| crystal | space group | system | theory | defect formation enthalpy ΔHf [eV] |
|---|---|---|---|---|
| Ca2MoZn3Pt4 | I4mm, tetragonal | neutral calcium vacancy, Ca-rich | ML-r2SCAN meta-GGA | 3.46 |
| magnesium aluminate | P2/c, monoclinic | neutral oxygen vacancy, O-rich | ML-HSE06 hybrid DFT | 7.05 |
| molybdenum trioxide | P4/ncc, tetragonal | neutral oxygen vacancy, O-rich | ML-r2SCAN meta-GGA | 2.13 |
| Ba2Sr2P2O | P63/mmc | neutral Ba vacancy, Ba-rich | ML-r2SCAN meta-GGA | 4.01 |
| Ag2GeSeS2 | Imm2, orthorhombic | neutral silver vacancy, Ag-rich | ML-r2SCAN+rVV10 | 0.47 |
| Hf2TcRu | Fm-3m, cubic | neutral hafnium vacancy, Hf-rich | ML-r2SCAN meta-GGA | 4.73 |
| Ra2Sr2LiAuO6 | Imm2 | neutral O vacancy, O-rich | ML-r2SCAN+rVV10 | 2.50 |
| CoMnS3 | R3c, rhombohedral | neutral manganese vacancy, Mn-rich | ML-r2SCAN meta-GGA | 3.11 |
| cesium nonachlorodibismuthate | P-3m1, trigonal | neutral cesium vacancy, Cs-rich | ML-r2SCAN+rVV10 | 5.47 |
| Th2Zr3P4 | C2/m, monoclinic | neutral phosphorus vacancy, P-rich | ML-r2SCAN meta-GGA | 4.04 |
| MgCdO2 | Pmc21, orthorhombic | neutral oxygen vacancy, O-rich | ML-r2SCAN meta-GGA | 3.89 |
| Ca9Cd6Ge5O5 | I41/a, tetragonal | neutral oxygen vacancy, O-rich | ML-r2SCAN meta-GGA | 6.25 |
| NaLi2Sc3S6 | C2/m, monoclinic | neutral lithium vacancy, Li-rich | ML-r2SCAN meta-GGA | 3.63 |
| Th3CoSi5 | Fdd2 | neutral Co vacancy, Co-rich | ML-r2SCAN meta-GGA | 1.14 |
| Mg2CrRh5Te2 | P4/mbm | neutral Mg vacancy, Mg-rich | ML-r2SCAN meta-GGA | 2.14 |
| SrB2N2 | R-3, rhombohedral | neutral strontium vacancy, Sr-rich | ML-r2SCAN meta-GGA | 3.02 |
| ErCuW2O8 | P2/c, monoclinic | neutral oxygen vacancy, O-rich | ML-r2SCAN meta-GGA | 4.77 |
| GdY7O12 | I212121, orthorhombic | neutral oxygen vacancy, O-rich | ML-r2SCAN+U | 7.02 |
| Ta3Fe8Cu | P-6 | neutral Fe vacancy, Fe-rich | ML-r2SCAN meta-GGA | 2.00 |
| germanium disulfide | Ibam, orthorhombic | neutral germanium vacancy, Ge-rich | ML-r2SCAN+rVV10 | 3.09 |
| Sn3O5Te | Pmn21, orthorhombic | neutral oxygen vacancy, O-rich | ML-r2SCAN+rVV10 | 3.36 |
| InBiTe3 | P21/m, monoclinic | neutral bismuth vacancy, Bi-rich | ML-r2SCAN+rVV10 | 1.96 |
| TlCuHfS3 | Pnma | neutral S vacancy, S-rich | ML-r2SCAN+rVV10 | 3.06 |
| CuBS2 | I-42d, tetragonal | neutral copper vacancy, Cu-rich | ML-r2SCAN+rVV10 | 0.46 |
| Ca8Cd7P6Pd2Se8 | P-1, triclinic | neutral selenium vacancy, Se-rich | ML-r2SCAN meta-GGA | 3.74 |
| Al3Cu3Si3Bi4Te18 | I-4, tetragonal | neutral copper vacancy, Cu-rich | ML-r2SCAN+rVV10 | 0.39 |
| Cd2AsCl | I-42d, tetragonal | neutral chlorine vacancy, Cl-rich | ML-r2SCAN meta-GGA | 2.88 |
| Ni2ZnSn | Fm-3m | neutral Ni vacancy, Ni-rich | ML-r2SCAN meta-GGA | 0.00 |
| Hf4ZnN2 | P63/mmc | neutral N vacancy, N-rich | ML-r2SCAN meta-GGA | 4.54 |
| NiPtF6 | R-3, rhombohedral | neutral platinum vacancy, Pt-rich | ML-r2SCAN+U | 9.74 |
| Ti6ZnSbN2 | Imma, orthorhombic | neutral nitrogen vacancy, N-rich | ML-r2SCAN meta-GGA | 4.38 |
| CuPdVO6 | P-421m, tetragonal | neutral oxygen vacancy, O-rich | ML-r2SCAN meta-GGA | 0.20 |